| crystal | symmetry | functional | resistivity ρ at 300 K [μΩ·cm] |
|---|---|---|---|
| triclinic Al32Zr4Si21C7 | P-1, triclinic | ML-r²SCAN | 74 |
| Ca3La3YMgIn4 | I-4m2 | ML-PBEsol | 122 |
| Y3Te4 | I-43d | ML-PBEsol+SOC | 199 |
| InSnSiSb | P1 | ML-r²SCAN | 42.3 |
| tetragonal Al6Ga2La | P4/mmm, tetragonal | ML-r²SCAN | 15.0 |
| orthorhombic Mn15GaGe2Ru18 | Cmmm, orthorhombic | ML-r²SCAN | 34.8 |
| hexagonal PtZr6Sb2 | P-62m, hexagonal | ML-PBEsol | 43.8 |
| tetragonal MoTi2Hf | P4/mmm, tetragonal | ML-r²SCAN | 51 |
| cubic Ga2Ni6Sm3 | Im-3m, cubic | ML-PBEsol | 131 |
| orthorhombic Sc2VTeOsN2 | Cmm2, orthorhombic | ML-r²SCAN | 51 |
| rhombohedral Mg2Ti5C3 | R-3m, rhombohedral | ML-PBEsol | 22.1 |
| tetragonal GaIn4Zn | P4/mmm, tetragonal | ML-PBEsol | 10.5 |